Q: What does ML-r²SCAN give for a dilute solid solution of tin in Ru in Im-3m, no. 229?
A: The solution energy referenced to the solute's elemental chemical potential is 0.36 eV.

Task: estimate the ML-r²SCAN result for AuC3Sc6 in P2_1/m, no. 11.
Answer: ΔE_f -0.61 eV per atom

Q: What does ML-r²SCAN give for In2LaRh(100) surface in Cmcm, no. 63?
A: The surface energy σ is 1.10 J m-2.

Q: What does ML-HSE06+D3 give for As16B4C16HgPb in P-3m1, no. 164?
A: The predicted energy band gap is 0.57 eV.

Q: What does ML-r²SCAN give for AlAs3Ca2Pt7 in I-4m2, no. 119?
A: The room-temperature resistivity is 73 micro-ohm cm.

Q: What does ML-r²SCAN give for amorphous SiO2/HfO2 with an oxide layer of 75% Ti and 25% Po (remark: a learned potential made the glass; this method failed a lab check; the HfO2 is largely crystalline)?
A: The Vth change is -0.568 V.

Q: What does ML-DD-r²SCANH give for Ag3C6CoN6 in P-31m, no. 162?
A: The predicted energy band gap is 6.09 eV.

Q: What does ML-r²SCAN+rVV10 give for Ga2MgS4Te2Tl2 in P-1, no. 2?
A: The hole effective mass is 0.72 m_e.